## indium oxyfluoride (No. 148), point defect F_{O}
ML-DD-RSH-CAM results
remark: further charges may be stable
(+/0) charge transition level above the VBM: 4.8 eV